Estimated by a model fitted to DFT

According to ML-r2SCAN+rVV10, Fm-3m AcH2(111) on P-3m1 CaMg2Sb2(0001) (remark: this method failed a lab check: work of separation) has a work of separation W_sep of 0.9 J/m2.
According to ML-r2SCAN+rVV10, P4_2/mnm GeO2(110) with an Ima2 Ba2In2O5(100) overlayer has a work of separation W_sep of 2.1 J/m2.
According to ML-r2SCAN+rVV10, Sn(100) on LaInO3(010) (orthorhombic perovskite structure) (remark: this method failed a lab check: a work of adhesion's change between two substrates) has a work of separation W_sep of 1.7 J/m2.
According to ML-r2SCAN+rVV10, Pnnm PtO2(110) on P4/nmm BaHCl(001) has a work of separation W_sep of 1 J/m2.